Estimated by a model fitted to DFT

trigonal SrZn2P2(0001)/cubic InP(111)B junction; ML-r²SCAN+rVV10; work of separation: 1.2 J/m²
tetragonal Hf5Te4(110)/tetragonal MoO2(101) junction; ML-r²SCAN+rVV10; work of separation: 1.8 J/m²
tetragonal Nb5Si3(101)/tetragonal Ti3Ge(101) junction; ML-r²SCAN+rVV10; work of separation: 4.3 J/m²
hexagonal Ti2InN(0001)/cubic Co2MnSi(111) junction; ML-r²SCAN+rVV10; work of separation: 4.9 J/m²
FeB-type TiB(001)/cubic Sc3InN(110) junction; ML-r²SCAN+rVV10; work of separation: 3.3 J/m²
body-centered cubic Mo(111)/tetragonal Hf5Te4(110) junction; ML-r²SCAN+rVV10; work of separation: 2.2 J/m²
NaCl-type InTe(111)/orthorhombic YGe3(001) junction; ML-r²SCAN+rVV10; work of separation: 1 J/m²
Fd-3m LaMg2(100) on P63/mmc PdTe(10-11); ML-r²SCAN+rVV10; work of separation: 2.6 J/m²